At the ML-r2SCAN+U+rVV10 and HSE06 level, CaBr2 in R-3m shows an ionic permittivity of 2.63.

According to ML-r²SCAN, PdCd2Zn6 in C2/m has a plasmonic quality −ε1/ε2 at 633 nm of 0.66.

According to ML-r2SCAN and HSE06, Cs3GdLu2O6 in R32 has a largest thickness coupling k2 of 0.00 %.

At the ML-r²SCAN level, Ho2Ti2Sn6OsAu in Cmmm shows a volume of 21.9 Å³ per atom.